Estimates, from a fitted model

Columns: ML-estimated refractive index; ML-estimated energy gap [eV]; ML-estimated thermal conductivity [W/(m K)]
Ba0.155Ca0.31Zn0.155Cd0.38F2 = 1.50, 7.15, 1.25
Hf₀.₉₁Y₀.₀₉O₁.₉ = 2.14, 5.84, 3.49
As2 Ni1 O8 Pb2 (P2₁/c) = 2.02, 3.25, 1.61
Ca1 O4 Si1 Zn1 = 1.68, 5.82, 2.60
Ag1 B1 C2 N2 = 1.85, 3.87, 2.20
Na0.2Li0.8MnO2 = 2.14, 2.15, 3.46
Al1 Na1 S2 = 1.98, 4.34, 3.18
Mg1 Mn2 O7 Si2 = 1.72, 5.26, 2.69
F2 Hf1 O6 V2 = 1.91, 2.93, 2.82
Cs2Na3GaO4 = 1.73, 3.87, 1.28
F6 Ge1 Ni1 = 1.47, 5.65, 4.72
SiS0.02O1.98 = 1.54, 8.39, 5.5
Mg2BeSe3 = 2.21, 4.40, 4.06
Cs2CoS2O14H12 = 1.50, 4.08, 1.04
LiIrO2 = 2.54, 2.04, 10.2
Co1 H3 S3 = 2.24, 2.38, 2.44
As1 Br1 Co1 H4 O4 = 1.74, 3.30, 1.61
As2 Cd1 O4 = 1.97, 3.69, 1.79
As₀.₂P₀.₈ = 3.52, 0.28, 11.0
Ge₀.₉Sn₀.₁O₂ = 1.87, 4.41, 18.0
C2/c Er3Si2S8I = 2.41, 2.81, 1.03
Ag2 C1 O6 Te1 = 1.91, 2.64, 1.39
HfO(SO₄) (hafnyl sulfate) = 1.67, 6.11, 5.5
Bi2 Li2 O7 Sr1 = 2.20, 2.36, 1.92
F5 La1 O6 Tc2 = 1.76, 3.32, 1.52
Ni0.24Co0.76Cr2O4 = 2.32, 2.70, 6.9
K2Ba(CO3)2 = 1.59, 6.00, 1.36
C₀.₀₁Si₀.₉₉O₂ = 1.54, 8.77, 5.5
B3 Li6 Lu1 O9 (P2₁/c) = 1.64, 6.47, 2.86
Na₀.₁K₀.₉Sb = 3.28, 0.86, 0.70
Zr₀.₇Ce₀.₃O₂ = 2.24, 3.41, 4.37
YTa₇O₁₉ (yttrium heptatantalate) = 2.23, 4.33, 2.67